Machine-learning estimates for known or invented materials (not calculations):

Formula & Symmetry & Functional & Transverse contraction ratio \\
\hline
Ta2Ti7B3SbC & R-3m & ML-r²SCAN & 0.247 \\
NbCuSnAl & Pmmm & ML-r²SCAN & 0.289 \\
Mg3Al2MoO9 & P-3m1 & ML-r²SCAN & 0.252 \\
CsKYb2P2 & P4mm & ML-r2SCAN+rVV10 & 0.264 \\
TiTa5Hf4 & P4/mmm & ML-r²SCAN & 0.336 \\
Ta4Pd3Te16 & C2/m & ML-r2SCAN+rVV10 & 0.284 \\
Cd5(AlO3)3Cl & C2 & ML-r²SCAN & 0.372 \\
C16H6O10Ti2 & I4_122 & ML-r2SCAN+rVV10 & 0.360 \\
Ta6RuGa & Pm-3 & ML-r²SCAN & 0.297 \\
V6MnGe & Pm-3 & ML-r²SCAN & 0.247 \\
MoSbO5 & P1 & ML-r²SCAN & 0.248 \\
CaPdCu4 & Amm2 & ML-r²SCAN & 0.318 \\
FeCoC2 & Cc & ML-r²SCAN & 0.280 \\
La2Fe3IrGa4 & P-4m2 & ML-r²SCAN & 0.332 \\
LaCoP2 & Pmc2_1 & ML-r²SCAN & 0.243 \\
MgNb5C6 & C2/m & ML-r²SCAN & 0.204 \\